{"compound": "monoclinic Rb₂TlInO₄", "space_group": "P2/m, no. 10", "method": "ML-HSE06", "real part of the refractive index": 1.99}